Learned estimates of DFT results (not simulated directly).

- Cmm2 V2MoO8(010) on Fm-3m TiC(100): ML-r2SCAN+rVV10 (remark: this method failed a lab check) work per unit area to separate the interface into two free surfaces 1.60 J m⁻²
- tetragonal lithium cyanamide (101)/hexagonal boron nitride (0001) interface: ML-r2SCAN+rVV10 (remark: this method failed a lab check) work per unit area to separate the interface into two free surfaces 0.30 J m⁻²